# A fitted model's guesses for known or invented materials (not simulated directly)

[ML-HSE06] monoclinic Zn5MgRaSe5S2 (#8): high-frequency dielectric constant = 5.49
[ML-HSE06] Cs2ZnFe(CN)6 (Fm-3m): high-frequency dielectric constant = 2.78
[ML-r²SCAN] Mg2AuN2Cl (R-3m): optical dielectric constant calculated with r2SCAN = 5.01
[ML-r²SCAN] monoclinic HgBa2TeO6 (#4): high-frequency dielectric constant = 4.41
[ML-r²SCAN] K3LiSb4O8 (P63/mmc): optical dielectric constant calculated with r2SCAN = 3.51
[ML-r2SCANh] orthorhombic AlIn2N3 (#36): high-frequency dielectric constant = 5.63
[ML-r²SCAN] monoclinic Cd2Ge2SbP3 (#5): high-frequency dielectric constant = 12.9
[ML-r²SCAN] trigonal IrKS2 (#164): optical dielectric constant calculated with r2SCAN = 8.2
[ML-r2SCAN and r2SCAN+rVV10] cubic ScAgTe2 (#220): high-frequency dielectric constant = 12.1
[ML-r2SCAN and HSE06] triclinic CuGd6La2Sr2O15 (#2): high-frequency dielectric constant = 3.94
[ML-HSE06] rhombohedral Li8SbNb7O24 (#146): high-frequency dielectric constant = 4.43
[ML-HSE06] monoclinic WRb2Cl4F2 (#12): high-frequency dielectric constant = 2.70
[ML-r²SCAN] orthorhombic GaDyS3 (#62): optical dielectric constant calculated with r2SCAN = 6.63
[ML-r2SCAN and HSE06] orthorhombic HgCu2O3 (#59): high-frequency dielectric constant = 5.46
[ML-r2SCAN+U and HSE06] tetragonal Ag2CaO4 (#88): high-frequency dielectric constant = 6.30
[ML-r²SCAN] monoclinic Ga2Sr3As4 (#15): optical dielectric constant calculated with r2SCAN = 9.3
[ML-HSE06] orthorhombic MnV2O9P2 (#62): high-frequency dielectric constant = 3.37
[ML-r²SCAN] monoclinic InGaB2O6 (#5): optical dielectric constant calculated with r2SCAN = 3.33
[ML-r²SCAN] BeH2 (R-3): optical dielectric constant calculated with r2SCAN = 2.92
[ML-HSE06] hexagonal TaNaSeS (#186): high-frequency dielectric constant = 10.1
[ML-r²SCAN] orthorhombic YAgF4 (#62): optical dielectric constant calculated with r2SCAN = 2.72
[ML-r²SCAN] triclinic C30H28N4 (#2): optical dielectric constant calculated with r2SCAN = 3.05
[ML-r²SCAN] tetragonal RbIF4 (#140): high-frequency dielectric constant = 2.28
[ML-HSE06] La2VTe4 (Cm): high-frequency dielectric constant = 9.7